Compound, Symmetry, Theory, Remark, Result
Ba3Na4Ag2Bi4O13, #166, ML-HSE06, -, predicted energy band gap 0.56 eV
Mn2Sr3CaTe6, #8, ML-r²SCAN+rVV10, -, conduction-band effective mass 0.59 m0
BaMnSnF6, P63/mcm, ML-r²SCAN, without LO-TO splitting, maximum zone-center phonon frequency (no LO-TO splitting) 434 1/cm
bilayer FeBr2, -, ML-r²SCAN+rVV10, this method failed a lab check, separation work 0.214 J m⁻²